Estimates, from a fitted model

Table. ML-estimated energy of formation [eV/atom].
Ag3PSe3 -0.15
Rb₂LiCeBr₆ -2.1
BiSBr₀.₆₂Cl₀.₃₈ (#62) -0.64
Zr₅Ga₆ -0.68
K₂Ce 0.10
NaTmF₄ (#174) -4.0
Li₄BeTe₃ -1.0
HfAl₀.₅Zn₂.₅ -0.35